Estimates for ideal, clean interfaces

{"formula": "monoclinic PbTi3O7(001)/hexagonal Si3N4(0001)", "xc": "ML-r²SCAN+rVV10", "ideal work of separation [J/m²]": 2.45}
{"formula": "Pm-3m YAg(110) on I4/mmm HfH2(101)", "xc": "ML-r²SCAN+rVV10", "ideal work of separation [J/m²]": 1.99}
{"formula": "R-3m BaNiF6(11-20) on Pnma SnSe(100)", "xc": "ML-r²SCAN+rVV10", "ideal work of separation [J/m²]": 0.79}
{"formula": "α-V3S(100)/orthorhombic PdSi(111)", "xc": "ML-r²SCAN+rVV10", "ideal work of separation [J/m²]": 3.04}
{"formula": "tetragonal Sr4As2O(001)/tetragonal LiOH(001)", "xc": "ML-r²SCAN+rVV10", "ideal work of separation [J/m²]": 0.8}
{"formula": "cubic BaF2(111)/cubic SrCl2(111)", "xc": "ML-r²SCAN+rVV10", "ideal work of separation [J/m²]": 0.37}
{"formula": "P21/m TaS3(10-2) on P-6m2 NbN(10-10)", "xc": "ML-r²SCAN+rVV10", "ideal work of separation [J/m²]": 0.35}
{"formula": "tetragonal SrAu2O4(112)/tetragonal Ba2ZrO4(110)", "xc": "ML-r²SCAN+rVV10", "ideal work of separation [J/m²]": 1.32}
{"formula": "I4/mcm Hf2Si(001) on I4/mmm NbPd3(101)", "xc": "ML-r²SCAN+rVV10", "ideal work of separation [J/m²]": 4.34}
{"formula": "tetragonal CdZnTe2(100) [zincblende (110)]/rhombohedral RbTbS2(10-14)", "xc": "ML-r²SCAN+rVV10", "ideal work of separation [J/m²]": 0.4}
{"formula": "Cmce BaSiN2(010) on Pnma SrIn2O4(001)", "xc": "ML-r²SCAN+rVV10", "ideal work of separation [J/m²]": 0.78}
{"formula": "orthorhombic ZnSiN2(010)/cubic Ar(110)", "xc": "ML-r²SCAN+rVV10", "ideal work of separation [J/m²]": 0.13}
{"formula": "Ni(111)–Li2SiO3(100) interface", "xc": "ML-r²SCAN+rVV10", "remark": "this method failed a lab check: a work of adhesion's change between two substrates", "ideal work of separation [J/m²]": 0.63}
{"formula": "cubic Cu3Au(111)/trigonal Ti3O(10-10)", "xc": "ML-r²SCAN+rVV10", "ideal work of separation [J/m²]": 3.07}
{"formula": "Fe(110)–Hf-ended SrHfO3(101) interface", "xc": "ML-r²SCAN+rVV10", "remark": "this method failed a lab check: a work of adhesion's change between two substrates", "ideal work of separation [J/m²]": 1.63}
{"formula": "hexagonal Hf(0001)/rhombohedral NaErS2(10-14)", "xc": "ML-r²SCAN+rVV10", "remark": "this method failed a lab check: work of separation", "ideal work of separation [J/m²]": 1.56}
{"formula": "orthorhombic ZrPtGe(101)/tetragonal Ti3Ge(101)", "xc": "ML-r²SCAN+rVV10", "ideal work of separation [J/m²]": 3.78}
{"formula": "cubic CdTe(110)/monoclinic SrGa4O7(001)", "xc": "ML-r²SCAN+rVV10", "ideal work of separation [J/m²]": 0.89}
{"formula": "Pnma BeAl2O4(100) on P63/mmc MoTe2(0001)", "xc": "ML-r²SCAN+rVV10", "ideal work of separation [J/m²]": 0.48}
{"formula": "cubic YSb(100)/rutile RuO2(101)", "xc": "ML-r²SCAN+rVV10", "ideal work of separation [J/m²]": 2.06}
{"formula": "monoclinic LuNbO4(010)/orthorhombic GeAsSe(001)", "xc": "ML-r²SCAN+rVV10", "ideal work of separation [J/m²]": 0.37}
{"formula": "tetragonal W5Si3(101)/trigonal SiO2(01-11)", "xc": "ML-r²SCAN+rVV10", "remark": "this method failed a lab check: work of separation", "ideal work of separation [J/m²]": 2.1}
{"formula": "cubic CoAl(110)/β′-NbRu(111)", "xc": "ML-r²SCAN+rVV10", "ideal work of separation [J/m²]": 4.45}
{"formula": "cubic CdS(110)/tetragonal PbTiO3(210)", "xc": "ML-r²SCAN+rVV10", "ideal work of separation [J/m²]": 0.71}
{"formula": "rhombohedral NiTiO3(0001)/hexagonal CdS(0001)B", "xc": "ML-r²SCAN+rVV10", "ideal work of separation [J/m²]": 1.45}
{"formula": "D03 Fe3Si(100)/cubic LaAlO3(110)", "xc": "ML-r²SCAN+rVV10", "remark": "this method failed a lab check: work of separation", "ideal work of separation [J/m²]": 1.86}
{"formula": "orthorhombic ThSe2(100)/sodalite-type Ca4Al6O13(100)", "xc": "ML-r²SCAN+rVV10", "ideal work of separation [J/m²]": 0.87}
{"formula": "P4/nmm SnO(001) on P213 RuGe(100)", "xc": "ML-r²SCAN+rVV10", "ideal work of separation [J/m²]": 1.31}
{"formula": "orthorhombic Cu3Sn(100)/cubic SrPd2(111)", "xc": "ML-r²SCAN+rVV10", "ideal work of separation [J/m²]": 2.06}
{"formula": "bcc W(110)/tetragonal Nd2O2Te(103)", "xc": "ML-r²SCAN+rVV10", "remark": "this method failed a lab check: work of separation", "ideal work of separation [J/m²]": 1.78}
{"formula": "cubic CoSi2(110)/B2 TbMg(100)", "xc": "ML-r²SCAN+rVV10", "ideal work of separation [J/m²]": 3.4}
{"formula": "CsCl-type SmRh(100)/tetragonal AgYTe2(001)", "xc": "ML-r²SCAN+rVV10", "remark": "this method failed a lab check: work of separation", "ideal work of separation [J/m²]": 1.92}